Estimates, from a fitted model

Columns: ML-estimated elastic constant C44 [gigapascals]; ML-estimated formation enthalpy [eV/atom]; ML-estimated melting point [K]; ML-estimated shear modulus [GPa]; ML-estimated Debye temperature [K]
Eu4ZnGe2Se9: 20.5 -1.42 1300 21.3 208
Cs5Sb9: 9.1 -0.43 890 7.8 128
Rb2SeBr6: 9.4 -1.03 880 7.7 138
ScCl1.65F1.35: 10.5 -3.27 1300 22.4 319
TiSTe: 16.8 -1.13 1400 21.3 234
Ta6Pd7: 88 -0.37 2000 68 267
KCaH3: 16.8 -0.49 1000 20.0 426
Zn3Si: 28.0 0.01 680 33.7 310
Rb3ZnCl5: 6.2 -2.07 790 7.6 166
ZrHgS2O9: 32.8 -1.91 1100 27.5 315
Na0.95Li0.05F: 27.3 -2.99 1200 29.9 488
SeCl6: 4.71 -0.31 260 4.75 151
CsKCaH4: 9.3 -0.43 850 12.6 266
Rb0.3Cs0.7I: 6.0 -1.79 850 6.9 122
La4OsS8: 35.2 -2.02 1800 31.6 271
Bi0.8As0.2: 16.4 0.01 580 15.4 133
GdV9Rh3: 62 -0.28 1800 66 370
La2Tm2ZrO8: 77 -3.88 2500 77 432
CsNiH3: 8.3 -0.20 700 10.5 188
NaCsI2: 4.48 -1.64 800 6.4 122
SrAgF3: 17.9 -2.89 1100 22.1 267
MnHg2Se2S: 15.1 -0.47 1000 15.8 157
In0.88Sn0.12: 7.6 -0.05 410 6.4 112